Estimates, from a fitted model

For each compound: ML-estimated compression modulus [GPa]; ML-estimated shear modulus [GPa]; ML-estimated room-temperature thermal conductivity [W/(m K)]; ML-estimated formation enthalpy [eV/atom]
Ni₂Mo₃C₀.₅N₀.₅ | 339 133 9.8 -0.16
Bi₂BP₃S₁₂ | 24.3 13.3 1.05 -0.35
Tm₂Te₅ | 49.8 25.6 23.4 -1.06
Ni₀.₁₆Au₀.₈₄ | 172 34.1 103 0.03
AgP₂S | 53 24.0 1.34 -0.20
Ni₁₀Si₃O₁₆ | 180 83 7.0 -1.87
Cd₁₁Be₂Se₁₀S₃ | 58 18.6 1.91 -0.74
CaEu₂Se₄ | 58 23.0 1.55 -2.02
Na0.2Li0.8NbS6 | 25.8 14.5 1.66 -0.80
BO₀.₁N₀.₉ | 132 108 58 -1.43
MgCs₂O₂ | 37.9 15.5 1.14 -1.96
Ag₃Zn₇Al₂P₃O₁₆ | 102 36.0 1.46 -2.04
Sn₆Hf₆Ce | 108 61 8.4 -0.54
Ta₀.₉₉Nb₀.₀₁C₀.₉₉ | 345 221 59 -0.75
CaNaH₃ | 32.2 27.0 5.3 -0.49
tetragonal Al₈Mn₄Lu (No. 139) | 107 77 13.7 -0.32